ML-HSE06 with spin–orbit coupling gives the In0.0625Ga0.9375As0.6875Sb0.3125/AlGaAs (Al content 43.75%) heterojunction on InAs(001) (remark: this method failed a lab check) a band offset CBM(Al0.4375Ga0.5625As) − CBM(In0.0625Ga0.9375As0.6875Sb0.3125) of 0.34 eV.
ML-HSE06 hybrid DFT gives CuKH3 (P-1) a predicted energy gap of 2.88 eV.
ML-r2SCAN+rVV10 with HSE06 band edges predicts that a film of tetragonal BaHfN2(001) on α-SrTa2O6(100) has a band offset VBM(BaHfN2) − VBM(SrTa2O6) of 4.32 eV.
ML-r2SCAN+rVV10 gives a-Sn0.58Te0.27In0.15O1.925 (remark: a learned potential made the glass) a density (d) of 6.24 g/cm^3.
ML-r2SCAN meta-GGA predicts that Bi4Ir6Sr (10-11) (P-6m2) has a γ_surf of 0.82 J m-2.
ML-r2SCAN with HSE06's shift predicts that a-SiLaAlOxNy (Si:La:Al = 53:24:23, O:N = 52:48) (remark: a learned potential made the glass; this method failed a lab check) has a predicted E_Tauc of 4.51 eV.
ML-r2SCAN+rVV10 gives a Fe(110)/VSi-terminated A15-type V3Si(001) stack (remark: this method failed a lab check) a work of separation (WoS) of 4.51 J m-2.
ML-r2SCAN+rVV10 gives ordered Zn0.5Hg0.5Te (Pmn21) (calculated at 300 K) an isotope-pure lattice thermal conductivity (LTC) of 1.00 W/m·K.
ML-r2SCAN+rVV10 with HSE06 band edges gives a film of M'-GdTaO4(010) on cubic KCl(100) (remark: 4f levels left out) a band offset VBM(GdTaO4) − VBM(KCl) of -0.15 eV.
ML-r2SCAN meta-GGA predicts that AgCu3 (Fm-3m) has an E_f of 0.11 eV/atom.
ML-r2SCAN+rVV10 gives MnBiSb (P21/c) a predicted energy gap of 0.00 eV.
ML-HSE06 hybrid DFT gives MgP2 (100) (Pna21) (from the bulk band edges) an ionization potential (IP) of 5.04 eV.